# Approximate values from a learned model for real and hypothetical materials (not first-principles results)

Calculations on orthorhombic HfN3RbTi (#63) with ML-DFT (r2SCAN) (remark: without LO-TO splitting) yield a top zone-centre optical mode of 815 cm^-1.

Calculations on Ti3Ga (C2221) with ML-DFT (r2SCAN) (remark: without LO-TO splitting) yield a top zone-centre optical mode of 295 cm^-1.

Calculations on monoclinic BaHfO5Si (#15) with ML-hybrid DFT (HSE06) (remark: without LO-TO splitting) yield a top zone-centre optical mode of 986 cm^-1.

With ML-r2SCANh, we obtain for rhombohedral AgS2Sc (#160) (remark: without LO-TO splitting) a top zone-centre optical mode of 365 cm^-1.

With ML-r2SCAN+U, we obtain for triclinic AlGaO8V2 (#2) (remark: without LO-TO splitting) a top zone-centre optical mode of 974 cm^-1.

Calculations on rhombohedral GeIn2Te4 (#166) with ML-r2SCAN+rVV10 (remark: without LO-TO splitting) yield a top zone-centre optical mode of 172 cm^-1.

Calculations on FeRh2O4 (I41md) with ML-DFT (r2SCAN) (remark: without LO-TO splitting) yield a top zone-centre optical mode of 620 cm^-1.

With ML-r2SCAN+rVV10, we obtain for Ca12As5S4 (Cm) (remark: without LO-TO splitting) a top zone-centre optical mode of 297 cm^-1.

With ML-DFT (r2SCAN), we obtain for AuBe5-type HfNi5 (remark: without LO-TO splitting) a top zone-centre optical mode of 395 cm^-1.

Calculations on rhombohedral O2SrTl2 (#166) with ML-DFT (r2SCAN) (remark: without LO-TO splitting) yield a top zone-centre optical mode of 388 cm^-1.

With ML-PBE0, we obtain for Sc2Ge2O7 (C2/m) (remark: without LO-TO splitting) a top zone-centre optical mode of 989 cm^-1.

Calculations on orthorhombic MgS3Sr2 (#62) with ML-DFT (r2SCAN) (remark: without LO-TO splitting) yield a top zone-centre optical mode of 380 cm^-1.

Calculations on monoclinic LiO8P3 (#15) with ML-DFT (r2SCAN) (remark: without LO-TO splitting) yield a top zone-centre optical mode of 1358 cm^-1.

Calculations on monoclinic S4Ta3 (#12) with ML-DFT (r2SCAN) (remark: without LO-TO splitting) yield a top zone-centre optical mode of 395 cm^-1.

Calculations on monoclinic Co2Mg3O7 (#13) with ML-DFT (r2SCAN) (remark: without LO-TO splitting) yield a top zone-centre optical mode of 700 cm^-1.

With ML-r2SCAN+rVV10, we obtain for tetragonal Ag2GeMgS4 (#115) (remark: without LO-TO splitting) a top zone-centre optical mode of 397 cm^-1.

Calculations on tetragonal Cd2Cl2I4Mn (#136) with ML-DFT (r2SCAN) (remark: without LO-TO splitting) yield a top zone-centre optical mode of 234 cm^-1.

With ML-DFT (r2SCAN), we obtain for trigonal B3Nb2S (#164) (remark: without LO-TO splitting) a top zone-centre optical mode of 826 cm^-1.

With ML-r2SCANh, we obtain for trigonal Ca3Ga4Li4Mg21O32 (#156) (remark: without LO-TO splitting) a top zone-centre optical mode of 750 cm^-1.

Calculations on tetragonal GeIn2Te (#122) with ML-HSE06+D3 (remark: without LO-TO splitting) yield a top zone-centre optical mode of 250 cm^-1.

Calculations on orthorhombic Ca2Hf3S8 (#55) with ML-DFT (r2SCAN) (remark: without LO-TO splitting) yield a top zone-centre optical mode of 367 cm^-1.

With ML-r2SCAN0, we obtain for trigonal Hf10K7NaO24 (#164) (remark: without LO-TO splitting) a top zone-centre optical mode of 863 cm^-1.

Calculations on NaMg6ScHg2S10 (R-3m) with ML-DFT (r2SCAN) (remark: without LO-TO splitting) yield a top zone-centre optical mode of 401 cm^-1.

With ML-r2SCAN+rVV10, we obtain for monoclinic H2I8Pd (#6) (remark: without LO-TO splitting) a top zone-centre optical mode of 1373 cm^-1.

Calculations on CsNa(NO3)2 (C2/c) with ML-DFT (r2SCAN) (remark: without LO-TO splitting) yield a top zone-centre optical mode of 1429 cm^-1.

Calculations on monoclinic CuF4Li (#14) with ML-DFT (r2SCAN) (remark: without LO-TO splitting) yield a top zone-centre optical mode of 623 cm^-1.

Calculations on MgNiI4 (P2/m) with ML-r2SCAN+U+rVV10 (remark: without LO-TO splitting) yield a top zone-centre optical mode of 247 cm^-1.

With ML-DFT (r2SCAN), we obtain for tetragonal AgGaGeHo2O7 (#82) (remark: without LO-TO splitting) a top zone-centre optical mode of 768 cm^-1.

Calculations on orthorhombic LiNOSi (#29) with ML-r2SCAN+rVV10 (remark: without LO-TO splitting) yield a top zone-centre optical mode of 1056 cm^-1.

Calculations on monoclinic Ga2Ge9LaSr6 (#12) with ML-DFT (r2SCAN) (remark: without LO-TO splitting) yield a top zone-centre optical mode of 259 cm^-1.

Calculations on monoclinic Na5S5U (#3) with ML-r2SCAN+rVV10 (remark: without LO-TO splitting) yield a top zone-centre optical mode of 338 cm^-1.

With ML-DFT (r2SCAN), we obtain for PtO2 (Cm) (remark: without LO-TO splitting) a top zone-centre optical mode of 636 cm^-1.